Estimates from a network trained on simulations for known or invented materials.

Formula & Symmetry & Case & Method & Remark & Result \\
\hline
Hf₂SiN₄ & #62 & (031) surface plane & ML-r²SCAN & - & E_vac − E_VBM 5.27 eV \\
YScO3/KNb0.5Sb0.5O3 on BaSnO3(001) & - & - & an ML model of a dielectric-dependent hybrid + spin-orbit coupling & this method failed a lab check & VBM of the first layer relative to the second layer 0.15 eV \\
In₀.₁₈₇₅Ga₀.₈₁₂₅As₀.₆₂₅P₀.₃₇₅/Ge₀.₈₇₅Si₀.₁₂₅ heterojunction (substrate: GaAs(001)) & - & - & ML-HSE06 + spin-orbit coupling & this method failed a lab check & VBM of the first layer relative to the second layer -0.59 eV \\
Co₂Th₂Si & #43 & neutral Th vacancy, thorium chemical potential at its upper limit & ML-r²SCAN & - & formation energy 2.84 eV \\
a-Zr–Co–C (63 at.% Zr, 25 at.% Co and 12 at.% C, 2.334 g/cc) & - & - & ML-r²SCAN+rVV10 & a learned potential made the glass & E_form -0.07 eV atom⁻¹ \\
AlInSr₂O₅ & #57 & - & ML-r²SCAN & without LO-TO splitting & ω_max(Γ) 829 cm^-1 \\
Ta₂ZrO₇ & #1 & - & ML-r²SCAN+rVV10 & - & formation energy -3.30 eV atom⁻¹ \\
AlMo₃Ge₂N₈H₃O & #8 & - & ML-r²SCAN+D4 & - & formation energy -0.74 eV atom⁻¹ \\
interface between yttrium monosulfide and aluminum nitride (0001) & - & - & ML-r²SCAN with HSE06 band edges & this method failed a lab check & barrier height Φ_Bn 1.34 eV \\
CoSn(0001) [P6/mmm] deposited on BaSc₂Te₄(100) [P4/nbm] & - & - & ML-r²SCAN+rVV10 with HSE06 band edges & this method failed a lab check & barrier height Φ_Bn 0.32 eV \\
Al2S3 & R-3c & V on Al's site & an ML model of the study of a defect (r²SCAN, against HSE06's band edges) & further charges may be stable & defect formation energy for a midgap Fermi level, minimized over the allowed atomic chemical potentials 0.45 eV \\
melt-quenched amorphous silicon boron zinc oxide (B/(Si+B+Zn) = 0.32, Zn/(Si+B+Zn) = 0.16) & - & - & ML-r²SCAN with HSE06's shift & a learned potential made the glass; this method failed a lab check & predicted Tauc-plot optical bandgap 5.69 eV \\
RhTlCs₂F₆ & #225 & interstitial H, in the growth environment that most promotes this defect & ML-r²SCAN with HSE06 band edges & further charges may be stable & formation energy with the Fermi level at midgap 1.70 eV \\
AuMnRb₂F₆ & #2 & - & ML-r²SCAN & - & conduction-band effective mass 2.73 m_e \\
thorium(IV) nitride (0001) [R3̄m]/Sr₂Nb₅O₉(001) [P4/mmm] & - & - & ML-r²SCAN+rVV10 & this method failed a lab check & ideal work of separation 1.49 J m-2 \\
monolayer PdSe2 on Al(100) & - & - & ML-r²SCAN+rVV10 & - & ideal work of separation (unrelaxed) 3.68 J m-2 \\
Al₆ScY & #187 & - & ML-r²SCAN & - & formation energy -0.40 eV atom⁻¹ \\
ZrLa₂O₅ & #11 & - & ML-r²SCAN & - & electronic dielectric constant 4.19 \\
two-layer Mo(OH)₂ & - & - & ML-r²SCAN+rVV10 & this method failed a lab check & W_sep 0.709 J m-2 \\
barium bismuthate (010) [C2/m]/magnesium fluoride (110) [P4₂/mnm] junction & - & - & ML-r²SCAN+rVV10 with HSE06 band edges & - & VBM of the film relative to the substrate 4.86 eV \\
MgPtRuIr & F-43m & - & ML-r²SCAN & - & shear modulus μ 92 GPa \\
CoCaSe2 & P-4m2 & - & ML-r²SCAN+rVV10 & - & bulk modulus 46.6 GPa \\
Au₄Ga₄MgCa₆ & #99 & (100) surface plane & ML-RPBE & - & RPBE adsorption energy of H -0.35 eV \\
Au₁₀Cu₂Pd₃ & #8 & - & ML-r²SCAN & - & formation energy -0.06 eV atom⁻¹ \\